# Predictions of a model fitted to DFT for possibly hypothetical materials (not simulated directly)

When glassy Nb2O5-Ta2O5-TiO2 (22.9 mol% Ta2O5 and 9.5 mol% TiO2, balance Nb2O5) is calculated with ML-r2SCAN+rVV10 (remark: a learned potential made the glass), the Young's modulus is 72 GPa.
We ran ML-r2SCAN+rVV10 on amorphous Al59Y39B2 oxynitride with 66% N (remark: a learned potential made the glass) and found that its Young's modulus is 147 GPa.
We ran ML-r2SCAN+rVV10 on amorphous Hf66Fe34 oxide (remark: a learned potential made the glass) and found that its Young's modulus is 132 GPa.
We ran ML-r2SCAN on melt-quenched amorphous Co43La39C13Al5 (remark: a learned potential made the glass; the modulus is about 15% above a fully relaxed glass's) and found that its Young's modulus is 48.0 GPa.
When glassy Al2O3-SiO2-BaO-SrO (27.1 mol% SiO2, 16.5 mol% BaO and 6 mol% SrO, balance Al2O3) is calculated with ML-r2SCAN+rVV10 (remark: a learned potential made the glass), the Young's modulus is 96 GPa.
When amorphous Al66Si34 oxynitride with 29% N is calculated with ML-r2SCAN+rVV10 (remark: a learned potential made the glass), the Young's modulus is 164 GPa.
We ran ML-r2SCAN+rVV10 on glassy Nb77H17N6 (density 2.153 g/cm³) (remark: a learned potential made the glass) and found that its Young's modulus is 136 GPa.
We ran ML-r2SCAN+rVV10 on amorphous Ge46Sb26S28 (remark: a learned potential made the glass) and found that its Young's modulus is 43.4 GPa.